Properties predicted by machine learning for known or invented materials (not calculations):

When NbIr3 on β-Ga2O3(100) is calculated with ML-r2SCAN with HSE06 band edges (remark: this method failed a lab check), the n-type barrier height is 0.71 eV. We ran ML-r2SCAN with HSE06 band edges on Pt3Pb on InGaP2(001) (remark: this method failed a lab check) and found that its n-type barrier height is 0.92 eV. We ran ML-r2SCAN with HSE06 band edges on the Ru2P/O-terminated diamond(001) interface (remark: this method failed a lab check) and found that its n-type barrier height is 3.08 eV. We ran ML-r2SCAN with HSE06 band edges on the ZrOs/ZnTe(001) interface (remark: this method failed a lab check) and found that its n-type barrier height is 1.11 eV. When the VB/InP(001) interface is calculated with ML-r2SCAN with HSE06 band edges (remark: this method failed a lab check), the n-type barrier height is 0.36 eV. We ran ML-r2SCAN with HSE06 band edges on the ZrOs2/β-Ga2O3(100) interface (remark: this method failed a lab check) and found that its n-type barrier height is 0.24 eV. When Zr2Si on Cd2SeTe(110) is calculated with ML-r2SCAN with HSE06 band edges (remark: this method failed a lab check), the n-type barrier height is -0.29 eV. When the IrTe2/AlN(0001) interface is calculated with ML-r2SCAN with HSE06 band edges (remark: this method failed a lab check), the n-type barrier height is 2.03 eV. We ran ML-r2SCAN with HSE06 band edges on the ErBi/Si(111) interface, with La segregated at the interface (remark: this method failed a lab check; 4f levels left out) and found that its n-type barrier height is 0.39 eV. We ran ML-r2SCAN with HSE06 band edges on the ScPd/InAs(001) interface (remark: this method failed a lab check) and found that its n-type barrier height is -0.59 eV. When the LaSe/6H-SiC(0001) interface is calculated with ML-r2SCAN with HSE06 band edges (remark: this method failed a lab check), the n-type barrier height is 0.72 eV. When the AuAl2/AlN(10-10) interface is calculated with ML-r2SCAN with HSE06 band edges (remark: this method failed a lab check), the n-type barrier height is 2.61 eV. When NbIr on GaAs(001) is calculated with ML-r2SCAN with HSE06 band edges (remark: this method failed a lab check), the n-type barrier height is 0.54 eV. We ran ML-r2SCAN with HSE06 band edges on the ScRu/diamond(001) interface (remark: this method failed a lab check) and found that its n-type barrier height is 4.28 eV. We ran ML-r2SCAN with HSE06 band edges on the ErAu/AlGaAs2(001) interface (remark: this method failed a lab check; 4f levels left out) and found that its n-type barrier height is 0.54 eV. We ran ML-r2SCAN with HSE06 band edges on Pt3Sn on Si(110), with segregated In (remark: this method failed a lab check) and found that its n-type barrier height is 0.67 eV. We ran ML-r2SCAN with HSE06 band edges on the HfOs/diamond(111) interface (remark: this method failed a lab check) and found that its n-type barrier height is 4.24 eV. When the TiCr2/AlGaN2(000-1) interface is calculated with ML-r2SCAN with HSE06 band edges (remark: this method failed a lab check), the n-type barrier height is 1.30 eV. We ran ML-r2SCAN with HSE06 band edges on MnSi on Ga2AsP(001) (remark: this method failed a lab check) and found that its n-type barrier height is 1.07 eV. When the IrSi/H-terminated diamond(111) interface is calculated with ML-r2SCAN with HSE06 band edges (remark: this method failed a lab check), the n-type barrier height is 4.82 eV. We ran ML-r2SCAN with HSE06 band edges on the RuB2/6H-SiC(0001) interface (remark: this method failed a lab check) and found that its n-type barrier height is 1.32 eV. We ran ML-r2SCAN with HSE06 band edges on the Pd5In3/BeTe(110) interface (remark: this method failed a lab check) and found that its n-type barrier height is 1.83 eV. When the TaB2/AlGaN2(000-1) interface is calculated with ML-r2SCAN with HSE06 band edges (remark: this method failed a lab check), the n-type barrier height is 1.84 eV. When ErZn12 on GaAs(110) is calculated with ML-r2SCAN with HSE06 band edges (remark: this method failed a lab check; 4f levels left out), the n-type barrier height is 0.56 eV. When the Sc5Si3/GaN(000-1) interface is calculated with ML-r2SCAN with HSE06 band edges (remark: this method failed a lab check), the n-type barrier height is 0.67 eV. We ran ML-r2SCAN with HSE06 band edges on the Ti2Cu3/GaN(000-1) interface (remark: this method failed a lab check) and found that its n-type barrier height is 0.63 eV. We ran ML-r2SCAN with HSE06 band edges on the Cr3Ga/CdTe(001) interface (remark: this method failed a lab check) and found that its n-type barrier height is 0.43 eV. We ran ML-r2SCAN with HSE06 band edges on the Mg/AlN(0001) interface (remark: this method failed a lab check) and found that its n-type barrier height is 2.46 eV. When CoGa3 on Ge(111) is calculated with ML-r2SCAN with HSE06 band edges (remark: this method failed a lab check), the n-type barrier height is 0.61 eV. We ran ML-r2SCAN with HSE06 band edges on Pd2Ga on H-terminated diamond(110) (remark: this method failed a lab check) and found that its n-type barrier height is 4.91 eV. When ZrRu2 on Ge(110) is calculated with ML-r2SCAN with HSE06 band edges (remark: this method failed a lab check), the n-type barrier height is 0.48 eV. We ran ML-r2SCAN with HSE06 band edges on the Y5Sn3/GaN(10-10) interface (remark: this method failed a lab check) and found that its n-type barrier height is 0.86 eV.